Calculated results with some random noise added

A nearest-neighbor pair of a vacant O site and a W_Hf substitution in monoclinic HfO2 was studied in approximate HSE06, where its +1/0 charge-state transition energy above the VBM equals 3.87 eV.
Within approximate HSE06, the C_Al-Hf_Al pair in alpha-Al2O3 (R-3c) (remark: C_Al–Hf_Al(-3) has rearranged away from the named sites; the host may rearrange around C_Al–Hf_Al(-3); the host may rearrange around C_Al(-3)) is found to have an energy released by the reaction C_Al(-3) + Hf_Al(0) → C_Al–Hf_Al(-3) of 3.24 eV.